{"formula": "C12H8CdN2O5", "sg": "P-1", "xc": "ML-r2SCAN+rVV10", "bulk modulus B0 [GPa]": 23.1}